Surrogate-model predictions

At the ML-estimated r²SCAN+rVV10 level, a TaMoN(001)/Ba₂ZnSb₂(010) stack (remark: this method failed a lab check: work of separation) shows a work of separation of 0.98 J/m². According to ML-estimated r²SCAN+rVV10, a BaPd(111)/V(110) stack has a work of separation of 2.4 J/m². According to ML-estimated r²SCAN+rVV10, a Cu₂GeTe₃(010)/MgH₂(100) stack (remark: this method failed a lab check: work of separation) has a work of separation of 0.62 J/m². At the ML-estimated r²SCAN+rVV10 level, I4/mcm CoSn2(101) on Pm-3m HfRu(100) shows a work of separation of 3.51 J/m².